Approximate values: calculated results with some random noise added.

Applied to P63mc BeO(0001)A on Pnma YFeO3(110), approximate r²SCAN+rVV10 with HSE06 band edges gives the VBO (BeO relative to YFeO3) as -2.48 eV.
For the energy of the highest saddle point for an impurity jump for diffusion of Zn-site Cd via Zn vacancies in zinc sulfide (No. 216, zinc-blende, 2- charge state), the approximate HSE06 value is 1.1 eV.
Approximate HSE06 | Cu diffusing interstitially in boron nitride (No. 194, hexagonal, neutral charge state, unpaired electrons: 1) | energy barrier for migration within the (0 0 1) plane | 0.36 eV
As for the (S_O–Cu_i) defect complex in monoclinic hafnium oxide (No. 14) (remark: S_O–Cu_i(+6) may not be converged; a level of S_O–Cu_i may be missing), the transition level (6+/4+) above E_v with approximate PBE0 comes out at about 1.07 eV.
We consider Ti migration by the vacancy mechanism in Mo (Im-3m, bcc, on Mo's site, paired with a vacancy of Mo), for which the approximate r2SCAN vacancy formation energy is 3.27 eV.
Checked the approximate HSE06 association energy (F_N⁰ + Mn_Ga¹⁻ ⇌ (F_N-Mn_Ga)¹⁻, positive = bound) for the (F_N–Mn_Ga) defect complex in α-gallium nitride and got about 0.55 eV.
The solute–vacancy binding energy E_b (E_b > 0 for attraction) for Al migration by the vacancy mechanism in Ni (Fm-3m, fcc, on Ni's site, paired with a vacancy of Ni), according to approximate r2SCAN, is about 0.01 eV.
Within the approximate r²SCAN (VASP, unrelaxed) approximation, the segregation energy relative to the bulk for As substituting for Ge in plane 3 of the Si0.5Ge0.5/amorphous Ni0.50(Si,Ge)0.50 interface (site 4, coordinated by 4 Si, sample 2) takes the value -0.4 eV.
For reference, the approximate HSE06 association energy (N_O³⁺ + V_O²⁺ ⇌ (N_O-V_O)⁵⁺, positive = bound) for the (N_O–V_O) defect complex in rhombohedral perovskite lanthanum aluminate (remark: N_O–v_O(+5) may not be converged) is -0.4 eV.
Next is the (Ge_La–Y_La) defect complex in hexagonal lanthanum oxide (remark: Ge_La–Y_La(-1) has rearranged away from the named sites; the host may rearrange around Ge_La–Y_La(-1); the host may rearrange around Ge_La–Y_La(-3)), where approximate PBE0 puts the transition level (1−/3−) above E_v at 4.7 eV.
Entry for a Σ11(113) grain boundary in rhodium with phosphorus occupying interstitial position 1: approximate r²SCAN (Ansatz, on a learned potential's structure, coarse mesh) average segregation energy per defect = about -0.7 eV.
